We used a machine-learned model to estimate what the named method would give for every value below; these are not calculations or measurements. Some random noise has been added.

What does estimated r2SCAN give for the segregation energy (negative when the best interface site is more stable than a site inside the semiconductor) of a single C atom replacing Si at the boundary between Si(001) and a film of Ta2Ni (remark: an idealized interface)? -1.09 eV.
System: vanadium at an interstitial site held at a vacancy decorated with two In on adjacent substitutional sites in germanium; functional: estimated HSE06; trapping energy (energy released when the neutral cluster binds one more neutral interstitial): 2.1 eV.
Checked the estimated r2SCAN minimum segregation energy (interface minus semiconductor interior, at the most favourable site) for Sn on the Si sublattice placed at the PtTe2-on-Si(110) interface (remark: an idealized interface) and got about -0.7 eV.
Modelling β-YF3-type YF3(111) covered first with O at a dose of 1.7e14 cm^-2 and then with Ni(001) (remark: this method failed a lab check: a work of adhesion's change between two substrates) with estimated r2SCAN+rVV10, one finds that the interfacial work of separation (both surfaces relaxed, impurity retained by the one that binds it more strongly) is 0.87 J/m2.
[estimated r2SCAN] The interfacial work of separation (both surfaces relaxed, impurity retained by the one that binds it more strongly) for an overlayer of TiN(001) on TiSi2(111) (C49 structure) with a sheet density of 5.8e14 C atoms per cm² at the buried interface (remark: not checked against measurements) is about 1.11 J/m2.
For substitutional Sb at the boundary between Si(001) and a film of TiRu (relaxed from COD 1537946) (remark: an idealized interface), we find the estimated r2SCAN interface segregation energy (referenced to the dopant inside the semiconductor, negative if the best interface site attracts it) to be about -0.2 eV.
The table lists the estimated HSE06 pair binding energy for substitutional Bi next to Zn on the Ge sublattice in germanium (remark: all defects neutral) as 2.2 eV.
The estimated r2SCAN data give the interface segregation energy (lowest-energy interface site minus semiconductor bulk site) for a single B interstitial in the interfacial region of ZrGe2/SiGe(110) (remark: an idealized interface) as about -3.98 eV.
We report the estimated r2SCAN energy of segregation (dopant at the optimal interface site minus dopant in the semiconductor) for Se at a site normally held by Si located at the Si(110)/Mo3Ge boundary (remark: an idealized interface) as about -2.3 eV.
Within estimated r2SCAN, the work of separation after relaxation for Mo(110) on NaCl(110) (rock salt structure) with 4.6 atoms/nm² of P trapped beneath the film (remark: not checked against measurements) comes to 0.1 J/m².
System: As on a host lattice site sitting between the PdGe film and the Ge(111) surface (remark: an idealized interface); functional: estimated r2SCAN; solute segregation energy (energy with the dopant at its preferred interface site less that with it in the semiconductor): -0.65 eV.
According to estimated r2SCAN, the best-site segregation energy (interface minus semiconductor interior) for the Rh2Ge/Si(001) heterointerface hosting the Sb-on-Si substitution (remark: an idealized interface) equals -1.6 eV.
